Estimates from a network trained on simulations for possibly hypothetical materials (not calculations)

Task: estimate the ML-r²SCAN result for Y3SnB4Pd12 [I4mm].
Answer: fraction of incident sunlight absorbed by an opaque specimen 41.8 %